Surrogate-model predictions

{"compound": "HfO2", "space_group": "Pca21", "system": "1NN complex of a single Sc atom replacing Hf with substitutional Fe on the Hf site", "method": "ML-predicted HSE06", "binding energy (positive if they attract) (between neutral defects) [eV]": 0.5}
{"compound": "InGaZnO4", "space_group": "P2/m", "system": "complex of substitutional Li on the Zn sublattice and Mg replacing an In atom, an ordered alloy", "method": "ML-estimated HSE06", "remark": "shallow levels aren't counted", "transition level above valence band (+1/0) [eV]": 0.29}
{"compound": "bixbyite In2O3", "system": "1NN complex of P at a site normally held by O with Fe occupying one In site", "method": "estimated HSE06", "remark": "shallow levels aren't counted", "transition level above valence band (+4/+2) [eV]": 1.65}
{"compound": "GaN", "system": "Cr(i) [+4], wurtzite", "method": "ML-HSE06", "rate-limiting migration barrier [eV]": 1.84}